1. Zr$_{2}$ZnAs in Amm2, No. 38: ML-DFT (PBEsol) theoretical density 7.39 g/cm3
2. Ca$_{2}$Mn(BO$_{3}$)$_{2}$ in P$\bar{1}$, No. 2: ML-r2SCAN+U theoretical density 3.43 g/cm3